A fitted model's guesses for materials that may not exist (not simulated directly).

Mg0.89Sc0.11Ox glass
functional: ML-DFT (r2SCAN)
remark: a learned potential made the glass
predicted energy gap including band tails: 3.41 eV

antiperovskite Co3ZnN, neutral point defect V_N, N-rich limit
functional: ML-DFT (r2SCAN)
defect formation enthalpy ΔHf: 1.07 eV

PtZn4Al (space group R-3m), (10-11) surface
functional: ML-DFT (r2SCAN)
surface energy σ: 1.08 J/m^2

LiSi2P3 (space group Cc), (33-1) face
functional: ML-DFT (r2SCAN)
surface energy σ: 0.83 J/m^2

amorphous Fe64Co19P17
functional: ML-DFT (r2SCAN)
remark: a learned potential made the glass; the modulus is about 15% above a fully relaxed glass's
elastic modulus (E): 151 GPa

lanthanum nickel arsenide (La2NiAs2) (space group P6_3/mmc)
functional: ML-DFT (r2SCAN)
ρ(300 K): 88 μΩ-cm

Sc5Pt4Ge6 (space group Immm)
functional: ML-DFT (r2SCAN)
compression modulus: 132 GPa

C28H22N4 (space group P-1), point defect S_N
functional: ML-DD-RSH-CAM
remark: further charges may be stable
(0/−) acceptor level above the valence band: 3.97 eV

InZr8O16 (space group P1)
functional: ML-hybrid DFT (HSE06)
predicted Eg: 1.23 eV

chromium cobalt boride (CrCo2B4) (space group Immm)
functional: ML-r2SCAN, from the Fermi surface
average Drude plasma frequency: 2.97 eV

CaHf2Fe2NiAg2O10 (space group Pmn2_1)
functional: ML-r2SCAN+U
effective mass of electrons: 12.1 m_0

Ti5TaIr6 (space group Immm), (001) surface
functional: ML-RPBE
DFT-RPBE adsorption energy E_ads of Cl: -1.77 eV

Hf(0001)–monolayer SnO interface
functional: ML-r2SCAN+rVV10 with HSE06 band edges
remark: this method failed a lab check
barrier height ΦBn: 1.60 eV

ScNi2 intermetallic (space group Fd-3m), Ni/Sc site exchange, charge: 0
functional: ML-DFT (r2SCAN)
antisite pair formation energy (nearby sites): 1.97 eV

francium platinum antimonide (Fr2PtSb) (space group Amm2), (011) face
functional: ML-DFT (r2SCAN)
vacuum work function: 1.75 eV

Gd3YAl8Ag4Pt8 (space group R-3m)
functional: ML-DFT (r2SCAN)
modulus of elasticity in shear: 48.8 GPa

C17H13KY2N2Se (space group P-1)
functional: ML-r2SCAN+rVV10
hole mass: 6.0 m_0

glassy Al0.64Co0.36 (2.292 g/cc)
functional: ML-r2SCAN+rVV10
remark: a learned potential made the glass
per-atom formation energy: -0.02 eV/atom

monolayer BiOCl on Pb(111)
functional: ML-r2SCAN+rVV10
work per unit area to rigidly separate the interface: 0.29 J/m^2

Tm3Ag3Sb4 (space group I-43d), Ge on Sb's site, in the growth that favours it most
functional: ML-r2SCAN with HSE06 band edges
remark: further charges may be stable
defect formation energy E^f for a mid-gap Fermi level: 0.52 eV

amorphous SiO2/HfO2 interface modified by an oxide layer of 75 at.% Lu and 25 at.% Cs on a cation basis
functional: ML-DFT (r2SCAN)
remark: a learned potential made the glass; this method failed a lab check; the HfO2 is largely crystalline
threshold-voltage change (ΔVTH): -0.626 V

Ba3ScSb3 (space group R3c), Te on Sb's site, in the growth that favours it most
functional: ML-r2SCAN with HSE06 band edges
remark: further charges may be stable
defect formation energy E^f for a mid-gap Fermi level: 0.30 eV

ReMnIr6 (space group P4/mmm)
functional: ML-DFT (r2SCAN)
ΔHf: -0.24 eV/atom

FeCa3Pt4 intermetallic (space group I4/mmm)
functional: ML-DFT (r2SCAN)
intraband plasma frequency: 3.83 eV